A fitted model's guesses (not calculations):

Calculations on Ba₂Co₂Ag in Immm with ML-DFT (r2SCAN) yield a plasma energy ħω_p of 2.40 eV.